ML estimates for materials that may not exist

K4CaU3O12 (Im-3m) by ML-r2SCAN meta-GGA => shear modulus G 53 GPa
MnIn5Cu4 (P4/mmm) by ML-r2SCAN meta-GGA => shear modulus G 26.9 GPa
MnPtS4 (Pmn21) by ML-r2SCAN+rVV10 => shear modulus G 27.6 GPa
LiSrF4·H2O (#62) by ML-r2SCAN+U => shear modulus G 23.2 GPa
O2 Ti2 Zr1 (#65) by ML-r2SCAN meta-GGA => shear modulus G 113 GPa
CuNiSe2 (R3m) by ML-DFT (PBEsol) => shear modulus G 25.2 GPa
Ca2 O12 Pd1 Sc2 W2 (#2) by ML-r2SCAN meta-GGA => shear modulus G 64 GPa
O13 P4 Sb2 (#15) by ML-r2SCAN+rVV10 => shear modulus G 28.3 GPa
C1 N1 Zr4 (#109) by ML-r2SCAN+rVV10 => shear modulus G 87 GPa
Ba3 O6 Sn1 Zr1 (#63) by ML-r2SCAN meta-GGA => shear modulus G 43.8 GPa
K2AuGa (P4/nmm) by ML-r2SCAN meta-GGA => shear modulus G 4.9 GPa
Fr2HgSiTe4 (I-42m) by ML-r2SCAN+rVV10 => shear modulus G 8.8 GPa
HfZr6Nb16Al (P-1) by ML-r2SCAN meta-GGA => shear modulus G 30.2 GPa
Ca1 Ge3 Mn3 O14 Si2 (#1) by ML-r2SCAN meta-GGA => shear modulus G 40.4 GPa
Al1 Au9 Pd10 Si7 (#87) by ML-r2SCAN meta-GGA => shear modulus G 31.2 GPa
As1 Bi1 Sb2 (#8) by ML-r2SCAN+rVV10 => shear modulus G 22.5 GPa
As1 Co1 Cr2 (#216) by ML-r2SCAN meta-GGA => shear modulus G 74 GPa
BUO4(OH) (P21/c) by ML-r2SCAN meta-GGA => shear modulus G 36.2 GPa
tricobalt boride (Co3B) (#62) by ML-r2SCAN meta-GGA => shear modulus G 97 GPa
Al3 O7 Sm1 Sr1 (#35) by ML-r2SCAN+rVV10 => shear modulus G 63 GPa
O2 Pb1 Th2 (#139) by ML-r2SCAN meta-GGA => shear modulus G 44.2 GPa
Mg3Cr4C4S (R-3m) by ML-r2SCAN meta-GGA => shear modulus G 68 GPa
Au1 Pt2 Zr2 (#121) by ML-r2SCAN meta-GGA => shear modulus G 55 GPa
Co1 In1 Y2 (#123) by ML-r2SCAN meta-GGA => shear modulus G 40.9 GPa